Rough figures, taken from calculations and perturbed at random.

With exchange and correlation described by approximate DFT (r2SCAN), the binding energy (positive if they attract) (Al_C(-1) + P_C(+1) → Al_C–P_C(0)) for a pair made of substitutional Al and substitutional P in C (Fd-3m) is about -0.78 eV.
When Ge on Y's site next to a vacancy of O in cubic Y2O3 (Ia-3) is treated with approximate DFT (r2SCAN), the binding energy (positive if they attract) (Ge_Y(+1) + v_O(0) → Ge_Y–v_O(+1)) is about 2.94 eV.
This section concerns a pair made of Ge replacing Zr and N replacing O in monoclinic O2Zr, whose binding energy (positive if they attract) (Ge_Zr(0) + N_O(-1) → Ge_Zr–N_O(-1)) in approximate DFT (r2SCAN) is about 0.1 eV.
The table lists the approximate hybrid DFT (HSE06) binding energy (positive if they attract) (N_O(-1) + Li_i(+1) → N_O–Li_i(0)) for a pair made of N replacing O and the Li interstitial in β-Ga2O3 as about 0.4 eV.
Within approximate hybrid DFT (HSE06), the binding energy (positive if they attract) (Fermi level at mid-gap) for O on N's site next to Si on N's site in β-Si3N4 (P63/m) comes to about 0.24 eV.
In approximate DFT (r2SCAN), the binding energy (positive if they attract) (F_O(+1) + F_O(+1) → F_O–F_O(+2)) associated with a pair made of F replacing O and F replacing O in beta-Ga2O3 (C2/m) is about 0.03 eV.
We consider a pair made of S replacing O and the Na interstitial in low quartz (O2Si) (remark: S_O–Na_i(+3) may not be converged; the host may rearrange around S_O–Na_i(+3); S_O(+2) may not be converged; the host may rearrange around S_O(+2)), for which the approximate hybrid DFT (HSE06) binding energy (positive if they attract) (Fermi level at the valence band's top) is -2.0 eV.
The value we adopt for the approximate hybrid DFT (HSE06) binding energy (positive if they attract) (Sc_Hf(+1) + Sn_Hf(+1) → Sc_Hf–Sn_Hf(+2)) of a pair made of Sc replacing Hf and Sn replacing Hf in m-HfO2 (remark: the host may rearrange around Sc_Hf(+1)) is -0.30 eV.
For a pair made of C replacing Si and Ge replacing Si in beta-N4Si3, we find the approximate DFT (r2SCAN) binding energy (positive if they attract) (C_Si(-2) + Ge_Si(0) → C_Si–Ge_Si(-2)) to be about 0.49 eV.
